Neural-network predictions for real and hypothetical materials.

crystal; symmetry; functional; E_form [eV per atom]
ThIrSb; P63mc; ML-DFT-r2SCAN; -1.00
MgNi3GeSeO5; P-1; ML-DFT-r2SCAN; -1.47